Estimates, from a fitted model

Each compound, then its ML-estimated Vickers hardness [gigapascals]
Ni₈MgPb₂: 3.65
Ba₂Ni₉O₆ (R3̄c, rhombohedral): 6.5
KAl2AgSe4 (P21/c): 1.46
Ti₀.₂₅Zr₀.₇₅C: 26.4
Al₂.₉₂₈₅Ni₂.₀₄₉₅Fe₀.₀₁₇₆Pt₀.₀₀₄₄: 14.3
Mg2.9In0.1P2: 3.17
CeNbTaTiVC₅: 22.5
GdSi6: 7.1
Cu3EuO3: 3.82
La₃Mn₅N₁₂ (Ia3̄d, cubic): 7.8
Zr0.78Y0.22O1.926: 12.4
TaGdWMo: 4.50
Si₂.₂Ti₀.₈N₄: 21.7
Pd₁₁As₈: 3.41
HfScP: 8.4
Zn₀.₀₂Mo₀.₉₈Si: 11.3
Ti₀.₄₇Nb₀.₅₃C: 31.0
Sr₂ErSbO₆: 7.5
NiNbMoW: 7.9
Hf₀.₄V₀.₆B₂: 24.2
Zr₁.₉₈Ni₂Sn₁.₀₂: 10.2
Dy₅Mg₅Au₁₂Fe₄P₆: 4.77
Mn₂.₁₅Ir₄.₉Re₀.₁B₂: 6.6
SrCo3B: 6.6